BaSr4Au2 intermetallic in #11; ML-r²SCAN; enthalpy of formation -0.48 eV per atom
amorphous B45Li34Al21 oxide; ML-r2SCAN+rVV10 (remark: a learned potential made the glass); gravimetric density 2.26 g/cc
Rb3Tl(SeO4)2 in Immm; ML-HSE06; high-frequency dielectric constant 2.69
TiNi/GaN(0001) Schottky contact; ML-r2SCAN with HSE06 band edges (remark: this method failed a lab check); n-type barrier height 0.45 eV